However they are worded, all statements below give machine-learned estimates of the named method's results, not calculations or measurements. Some random noise has been added.

The complex binding energy for neutral pair from neutral constituents (isolated defects minus complex) that surrogate HSE assigns to a defect pair of a Co interstitial defect and a Cl interstitial defect in rutile tin dioxide (P4<sub>2</sub>/mnm) is about 2.52 eV.
Based on surrogate HSE, the E<sub>bind</sub> for neutral defects (energy cost of separating the pair) for a nearest-neighbor P<sub>O</sub>–Co<sub>i</sub> pair in IGZO (InGaZnO<sub>4</sub>) (P2/m, atomically ordered alloy) is estimated at about 2.0 eV.
The surrogate r²SCAN functional places the work of separation (relaxed, with the impurity staying on whichever surface gives the lower energy) for a layer of Mo(110) on a substrate of AlPO4(10-12) with 12.6 atoms/nm² of chlorine sandwiched between them (remark: not checked against measurements) at 0.3 J/m^2.
The short answer is that the surrogate r²SCAN relaxed separation work (lower of the values for leaving the impurity on the film or on the substrate) for the Cu(111)/Sr2TiO4(001) interface with 1.2e15 atoms/cm² of nitrogen (remark: not checked against measurements) is 0.0 J/m^2.
In this work, the E_bind (positive means attraction) for neutral pair from neutral constituents for H on Te's site next to interstitial Zr in ZnTe (F-43m) at the surrogate HSE level is 2.0 eV.
Surrogate r²SCAN puts the segregation energy for one antimony atom in place of a host Si atom at the boundary between SiGe(100) and a film of a-Ti0.6Zn0.4O1.6 (remark: an idealized interface; a learned potential made the glass) at -0.4 eV.
Surrogate r²SCAN predicts the segregation energy for cobalt at an interstitial site at the interface that Ge(110) forms with Hf5Si3 (remark: an idealized interface) to be -2.3 eV.
Density functional theory with surrogate r²SCAN puts the segregation energy (best interface site versus semiconductor bulk, negative values favour pile-up) for sulfur substituting for Si in the interfacial region of Er/Si(100) (remark: an idealized interface) at -3.5 eV.
The surrogate HSE functional places the binding energy (neutral defects, positive if bound) for the (Ca_Ti–Te_O) defect complex in tetragonal SrTiO3 (I4/mcm) at 0.5 eV.
For a single aluminum interstitial at the boundary between Si(111) and a film of Lu (hcp) (remark: an idealized interface), the best-site segregation energy (interface minus semiconductor interior) at the surrogate r²SCAN level of theory is about -3.02 eV.
The short answer is that the surrogate HSE binding energy of the complex (neutral pair from neutral constituents, positive = bound) for the complex formed by interstitial Zn and interstitial Zn in fluorite cerium(IV) oxide is 1.1 eV.
The surrogate HSE result for the binding energy Eb (neutral defects, > 0 is attractive) of the Al_Si–Naᵢ pair in zincblende SiGe (#216, an ordered alloy) is about 1.91 eV.
